Source of all values: a machine-learned model estimating the named method's output, not calculations or measurements. Some random noise has been added.

Going by surrogate HSE06, the pairing energy (neutral pair from neutral constituents, energy cost of separating the pair) for Al on Si's site next to interstitial Cl in diamond cubic Si (Fd-3m) should be about 1.2 eV.
The surrogate HSE06 functional places the binding energy (positive if bound) for neutral pair from neutral constituents for the Fe-Pd pair (Fe<sub>i</sub>–Pd<sub>Si</sub>) in diamond cubic silicon (Fd-3m) at 1.9 eV.
In this work, the binding energy (positive if they attract) (between neutral defects) for the antimony–chlorine complex (SbGe–ClGe) in α-Ge at the surrogate HSE06 level is 1.1 eV.
Checked the surrogate HSE06 total binding energy (fully separated minus clustered, neutral charge states throughout) for the vacancy-centred Al3V cluster in elemental silicon and got 3.5 eV.
